Estimated by a model fitted to DFT

Q: What does estimated r2SCAN+rVV10 give for P63/mmc Co(10-11) on Pm-3m SmRh(111)?
A: The work of separation per unit area is 3.28 J/m2.

Q: What does estimated r2SCAN+rVV10 give for I41/amd HfSiO4(100) on F-43m AlSb(110)?
A: The work of separation per unit area is 1.2 J/m2.

Task: estimate the estimated r2SCAN+rVV10 result for the TiSi2(010) [Fddd]/NbAs(001) interface.
Answer: work of separation per unit area 3.89 J/m2

Q: What does estimated r2SCAN+rVV10 give for the TiAl3(101)/YCuS2(100) interface (remark: this method failed a lab check: work of separation)?
A: The work of separation per unit area is 1.39 J/m2.